Machine-learning estimates, not calculations

Within ML-estimated r2SCAN+rVV10, a t-HfO₂(001)/wolframite-type InNbO₄(010) stack is found to have a work of separation of 2.04 J m-2.
a rutile-type RuO₂(100)/tetragonal Ir₃Si(101) stack was studied in ML-estimated r2SCAN+rVV10, where its work of separation equals 2.38 J m-2.